Estimates from a network trained on simulations for real and hypothetical materials (not simulated directly).

When the (011̄2) face of SrAl₂Si₂ [#164] is calculated with ML-r2SCAN, the specific surface energy is 0.78 J m-2.

We ran ML-r2SCAN on the (101) face of BiInS₃ [#62] and found that its specific surface energy is 0.31 J m-2.

We ran ML-r²SCAN+rVV10 on the (100) face of Zn₅TeS₄ [#82] and found that its specific surface energy is 0.69 J m-2.

We ran ML-r2SCAN on the (10-11) surface of Dy6NiBi2 [P-62m] and found that its specific surface energy is 1.01 J m-2.

When the (11-22) surface of MnRh4Ge6 [P312] is calculated with ML-r2SCAN, the specific surface energy is 1.24 J m-2.

When the (112̄0) face of Ba₆N₃H₂Cl [#164] is calculated with ML-r²SCAN+rVV10, the specific surface energy is 0.53 J m-2.

When the (110) face of Ba₂Ge₃O₆(SO₃)₂ [#198] is calculated with ML-r2SCAN, the specific surface energy is 0.57 J m-2.

When the (112̄4) face of Li₂Ir [#194] is calculated with ML-r2SCAN, the specific surface energy is 1.01 J m-2.